Learned estimates of DFT results for materials that may not exist (not simulated directly):

## orthorhombic LaSi2P6 (Cmc21)
ML-DFT (r2SCAN) results
predicted minimum vertical band gap in the presence of SOC: 1.14 eV

## rhombohedral ErAl(BO3)2 (R-3)
ML-DFT (r2SCAN) results
electron polaron coupling constant α: 4.0

## Ba2Au4ZnP3 (P-4m2)
ML-DFT (r2SCAN) results
minimum plasma frequency: 2.67 eV

## Ca3Mg2Ti6ZnO18 (Pm)
ML-r2SCAN shifted to the HSE06 gap results
direct absorption coefficient at 589 nm: 0.0 per μm

## rhombohedral CdInAsS (R3m), Cu replacing As, in the growth that favours it most
ML-r2SCAN+rVV10 with HSE06 band edges results
remark: further charges may be stable
formation energy E_f of the defect with charge +1 for a Fermi level at the top of the valence band: 1.67 eV

## tetragonal Cs2Hg7Bi8I6 (P42/m)
ML-r2SCAN+rVV10 shifted to the HSE06 gap results
absorption threshold for vertical transitions at α = 10 μm⁻¹: 1.93 eV

## rhombohedral Ca2Pt3O8 (R-3m)
ML-DFT (r2SCAN) results
highest LO frequency of the IR-active modes: 654 1/cm

## orthorhombic LaMgPd (Pnma)
ML-DFT (r2SCAN) results
intensity reflection coefficient at 450 nm: 46.9 %